compound	space group	method	shear modulus [GPa]
In2As4Se7SI2	P2/c, No. 13	ML-r²SCAN+rVV10	12.4